These calculated values have been blurred a little, so none is exact

1. C (Fd-3m), H migration by the interstitial mechanism, diamond-cubic, charge -1: approximate r2SCAN migration barrier (in all three dimensions) 2.64 eV
2. LaAlO3, mobile interstitial Si in charge state +4, rhombohedral: approximate r2SCAN (remark: r2SCAN's barrier changed by +0.31 eV from the smaller supercell to the larger, so it may not be converged in the cell's size) long-range migration barrier (in all three dimensions) 0.79 eV
3. ZnS (F-43m), Pd migration by the interstitial mechanism, zinc-blende, charge 0: approximate HSE06 activation energy for migration (in all three dimensions) 0.07 eV
4. cuprite Cu2O, Ca_i carrying total charge +2: approximate r2SCAN migration barrier (in all three dimensions) 0.04 eV
5. MoS2, Ta on interstitial sites in charge state 0, bulk 2H, unpaired electrons: 5: approximate r2SCAN (remark: In r2SCAN a form with the displaced host atom further from the guest, or the host further rearranged, lies up to 0.6 eV below the lowest compact form; If the spin changes on the way, to 1 unpaired electrons, the barrier in r2SCAN could be as low as 1.76 eV; If the spin changes on the way, to 3 unpaired electrons, the barrier in r2SCAN could be as low as 1.78 eV) kinetic barrier to long-range diffusion (within the (0 0 1) plane) 2.49 eV
6. orthorhombic NiSi, diffusing N interstitials: approximate r2SCAN migration barrier (along [1 0 0]) 0.46 eV
7. In2O3, +4 state of diffusing Zr interstitials, bixbyite: approximate r2SCAN (remark: In r2SCAN a form with the displaced host atom further from the guest, or the host further rearranged, lies up to 0.8 eV below the lowest compact form; The lowest form's or the saddle's largest moves, in the smaller cell and then in HSE06, add up to over 0.8 Å, so HSE06's value is less sure) migration barrier (in all three dimensions) 1.27 eV
8. wurtzite AlN, +2 state of the interstitial Ti atom, unpaired electrons: 2: approximate HSE06 (remark: r2SCAN's barrier changed by +0.32 eV from the smaller supercell to the larger, so it may not be converged in the cell's size; The lowest form's or the saddle's largest moves, in the smaller cell and then in HSE06, add up to over 0.8 Å, so HSE06's value is less sure) migration barrier (within the (0 0 1) plane) 2.16 eV
9. zinc-blende GaP, interstitial Si atoms in charge state 0: approximate r2SCAN migration barrier (in all three dimensions) 0.97 eV
10. Pt (Fm-3m), interstitial He, fcc: approximate r2SCAN long-range migration barrier (in all three dimensions) 0.13 eV
11. Cu (Fm-3m), Ta on the Cu site paired with a Cu vacancy, fcc: approximate r2SCAN kinetic barrier to long-range diffusion (in all three dimensions) 1.35 eV
12. Ru (P63/mmc), Cu_Ru-V_Ru pair, hcp: approximate r2SCAN long-range migration barrier (in all three dimensions) 1.96 eV
13. SnO (P4/nmm), Al migration by the interstitial mechanism, tetragonal, charge +1: approximate HSE06 (remark: r2SCAN's barrier changed by +0.39 eV from the smaller supercell to the larger, so it may not be converged in the cell's size) migration barrier (within the (0 0 1) plane) 1.56 eV
14. SnO2 (P42/mnm), vacancy-assisted Sr on Sn sites (with V_Sn) with charge -6, rutile: approximate r2SCAN (remark: The guest and the vacancy have formal charges of one sign, so they may repel, and be kept together only by the definition) long-range migration barrier (in all three dimensions) 2.55 eV
15. YOF, mobile interstitial La in the +3 charge state, rhombohedral: approximate r2SCAN (remark: In r2SCAN the search met a form with two or more host atoms on other elements' sites, 3.7 eV under the path's top) migration enthalpy (within the (0 0 1) plane) 3.71 eV
16. Al2O3, -1 state of Au_int, corundum: approximate r2SCAN (remark: In r2SCAN a form with the displaced host atom further from the guest, or the host further rearranged, lies up to 0.1 eV below the lowest compact form) migration barrier (in all three dimensions) 1.28 eV